Lab notebook, p. 12: Dy₄Te₄Se₃, ML-estimated bandgap = 0.66 eV
Bi₀.₆₇I₀.₃₃ — ML-estimated linear expansion coefficient: -0.1 10⁻⁶/K
ML-estimated thermal conductivity (Gd₂O₁₉Pb₆Sb₄): 1.83 W/(m K)
For the model, SrRuWO₆ gets an ML-estimated average volume per atom of 12.98 Å³.
Reminder to self: ML-estimated band gap of HgAs₁.₂P₀.₈ = 0.51 eV.
Using CuSbPbS₀.₄₄Se₂.₅₆? Its ML-estimated bandgap is 0.58 eV.
Answer: the room-temperature ML-estimated lattice thermal conductivity of Sr5Ga2Sb6 is 1.59 W/m·K.
# room-temperature ML-estimated direct energy gap for BiS₀.₅₉Se₀.₄₁I
value = '1.64 eV'
Be2InPN4 sample notes — ML-estimated bulk modulus K should be 196 GPa.
What's the ML-estimated bulk modulus of V₀.₄₅Mo₀.₅₅B₂? It's 312 GPa.
% Na₂Nb₄Cu₃S₇O₃₁: ML-estimated band gap = 1.94 eV
Recall: the ML-estimated Debye characteristic temperature of Yb₀.₂Sr₀.₈ is 95.3 K.